A fitted model's guesses (not first-principles results)

Calculations on cubic C (110)/Hf5Te4 (110) with ML-r2SCAN+rVV10 yield a shortest nearest-neighbour distance across the interface of 2.17 Å.
Calculations on hexagonal La (0001)/Ta2B (211) with ML-r2SCAN+rVV10 yield a shortest nearest-neighbour distance across the interface of 2.59 Å.
With ML-r2SCAN+rVV10, we obtain for LaOBr (001)/cubic TaN (100), fit 2 a shortest nearest-neighbour distance across the interface of 2.87 Å.
With ML-r2SCAN+rVV10, we obtain for CaNb2O4 (100)/K2SnCl6 (111) a shortest nearest-neighbour distance across the interface of 2.59 Å.
With ML-r2SCAN+rVV10, we obtain for P6222 CrSi2(10-10) on R3m MoS2(0001) a shortest nearest-neighbour distance across the interface of 2.33 Å.
Calculations on MnIr (101)/FeRh (111) with ML-r2SCAN+rVV10 yield a shortest nearest-neighbour distance across the interface of 2.49 Å.
With ML-r2SCAN+rVV10, we obtain for Rh (110)/Sr2Ge (001) a shortest nearest-neighbour distance across the interface of 2.45 Å.
With ML-r2SCAN+rVV10, we obtain for TiN (100)/SrBiO3 (010) a shortest nearest-neighbour distance across the interface of 1.78 Å.